Surrogate-model predictions

## rhombohedral As(0001)/triclinic Bi₄O₇(010) junction
ML-r2SCAN+rVV10 results
remark: this method failed a lab check: work of separation
interface separation energy: 0.32 J/m2

## hexagonal NbAu₂(101̄0)/antifluorite K₂S(111) junction
ML-r2SCAN+rVV10 results
remark: this method failed a lab check: work of separation
interface separation energy: 1.3 J/m2

## R-3m PtCoO2(01-12) on Fm-3m ThN(111)
ML-r2SCAN+rVV10 results
interface separation energy: 4.55 J/m2

## antiperovskite Ti₃InN(100)/cubic GaAs(110) junction
ML-r2SCAN+rVV10 results
remark: this method failed a lab check: work of separation
interface separation energy: 2.08 J/m2

## cubic PbTe(100)/TiO₂(100) [P4₂/mnm] junction
ML-r2SCAN+rVV10 results
interface separation energy: 0.49 J/m2

## cubic CdTe(111)B/monoclinic Te₂O₅(100) junction
ML-r2SCAN+rVV10 results
interface separation energy: 0.98 J/m2

## Ru(0001)–Al₂O₃(011̄2) (corundum type) interface
ML-r2SCAN+rVV10 results
remark: this method failed a lab check: a work of adhesion's change between two substrates
work of interfacial separation per unit area: 1.68 J/m2

## P63/mcm Ti5Si3(10-11) on P63/m Sr3GaN3(10-11)
ML-r2SCAN+rVV10 results
remark: this method failed a lab check: work of separation
interface separation energy: 2.51 J/m2

## Ni(111)–orthorhombic perovskite-structured CaTiO₃(100) interface
ML-r2SCAN+rVV10 results
remark: this method failed a lab check: a work of adhesion's change between two substrates
work of interfacial separation per unit area: 1.25 J/m2

## Pt(111)–TaN(101̄0) (tungsten carbide type) interface
ML-r2SCAN+rVV10 results
remark: this method has passed no lab check, and failed one on pairs that react
work of interfacial separation per unit area: 2.3 J/m2

## pyrite-type PdAs₂(110)/cubic HfO₂(110) junction
ML-r2SCAN+rVV10 results
remark: this method failed a lab check: work of separation
interface separation energy: 0.88 J/m2

## D03 LaMg₃(100)/β-Mo₂N(001) junction
ML-r2SCAN+rVV10 results
interface separation energy: 2.45 J/m2